Estimated by a model fitted to DFT

When Pnma HfSi(001) on P6/mmm ZrB2(11-20) is calculated with ML-estimated r²SCAN+rVV10, the separation work is 2.86 J m⁻².
We ran ML-estimated r²SCAN+rVV10 on Fd-3m Bi2Ru2O7(100) on Fd-3m HfMo2(100) and found that its separation work is 5.43 J m⁻².
We ran ML-estimated r²SCAN+rVV10 on P4/mmm FePt(001) on R-3 Mo3Te4(10-11) and found that its separation work is 1.77 J m⁻².
When Fm-3m Al(111) on Fm-3m BaS(100) is calculated with ML-estimated r²SCAN+rVV10 (remark: this method failed a lab check: work of separation), the separation work is 0.63 J m⁻².
When Fd-3m HfW2(110) on P-42_1c Pd4Se(100) is calculated with ML-estimated r²SCAN+rVV10, the separation work is 5.13 J m⁻².
We ran ML-estimated r²SCAN+rVV10 on P-42_1m BaS3(101) on P-3m1 Pr2O2Se(0001) and found that its separation work is 0.8 J m⁻².
We ran ML-estimated r²SCAN+rVV10 on I4/mmm Pt2Si(112) on P6_3/mmc Zr2InN(0001) and found that its separation work is 4.5 J m⁻².
We ran ML-estimated r²SCAN+rVV10 on P4/mbm Mo3B2(201) on I4_1md NbAs(001) and found that its separation work is 4.6 J m⁻².
We ran ML-estimated r²SCAN+rVV10 on Pm-3m Ti3AlC(111) on R-3m PtTe(0001) and found that its separation work is 2.12 J m⁻².
We ran ML-estimated r²SCAN+rVV10 on I4/mcm Hf2Si(211) on Fd-3m C(110) (remark: this method failed a lab check: work of separation) and found that its separation work is 4.84 J m⁻².
We ran ML-estimated r²SCAN+rVV10 on I4/mmm ZrAl3(001) on Pnnm FeP2(010) (remark: this method failed a lab check: work of separation) and found that its separation work is 2.39 J m⁻².
We ran ML-estimated r²SCAN+rVV10 on Sc(0001) on Ru-ended RuSi(111) (caesium chloride structure) (remark: this method has passed no lab check, and failed one on pairs that react) and found that its ideal work of separation (W_sep) is 4.28 J m⁻².
When C2/c NdB3O6(10-1) on I4/mmm SnF4(001) is calculated with ML-estimated r²SCAN+rVV10, the separation work is 0.41 J m⁻².
We ran ML-estimated r²SCAN+rVV10 on Pnma Nb2C(011) on P6_3/mmc NiAs(10-11) and found that its separation work is 2.89 J m⁻².
When Pmc2_1 InGaN2(010) [wurtzite (10-10)] on P4/nmm WO3(001) is calculated with ML-estimated r²SCAN+rVV10, the separation work is 0.91 J m⁻².
We ran ML-estimated r²SCAN+rVV10 on Fm-3m Au(111) on Fm-3m CoSi2(110) and found that its separation work is 2.58 J m⁻².
When Pm-3m Ni3Ge(100) on I41md NbAs(103) is calculated with ML-estimated r²SCAN+rVV10, the separation work is 3.82 J m⁻².
We ran ML-estimated r²SCAN+rVV10 on P4/mmm MnIr(110) on Fm-3m LuS(100) and found that its separation work is 2.9 J m⁻².
When Pm-3m YbHg(100) on Fm-3m NdTe(100) is calculated with ML-estimated r²SCAN+rVV10, the separation work is 1.32 J m⁻².
We ran ML-estimated r²SCAN+rVV10 on P-3m1 Ta2C(0001) on R-3m RbYS2(0001) (remark: this method failed a lab check: work of separation) and found that its separation work is 0.34 J m⁻².
When R-3m PtCoO2(11-20) on Pm-3m TiRu(110) is calculated with ML-estimated r²SCAN+rVV10, the separation work is 3.75 J m⁻².
When I4_1/amd Mo2N(101) on Cmce Ga(100) is calculated with ML-estimated r²SCAN+rVV10, the separation work is 3.69 J m⁻².
We ran ML-estimated r²SCAN+rVV10 on Fd-3m Ca2Nb2O7(110) on F-43m InAs(110) and found that its separation work is 0.38 J m⁻².
We ran ML-estimated r²SCAN+rVV10 on P-3m1 Pr2O2S(0001) on Fm-3m HgF2(111) and found that its separation work is 1.78 J m⁻².